These calculated values have been blurred a little, so none is exact.

If you need the strongest segregation energy for Ga in Mo at 700 K, approximate r2SCAN gives -0.95 eV.
Here the strongest segregation energy for Mn in the Al matrix (T = 900 K) is given by approximate r2SCAN as -0.3 eV.
With the approximate r2SCAN functional, the strongest segregation energy for Os in the Pd matrix (T = 500 K) works out to -0.46 eV.
In this work, the strongest segregation energy for Zr in the Ir matrix (T = 750 K) at the approximate r2SCAN level is about -0.84 eV.
Based on approximate r2SCAN, the strongest segregation energy for Ba in the Mo matrix (T = 650 K) is estimated at about -2.91 eV.
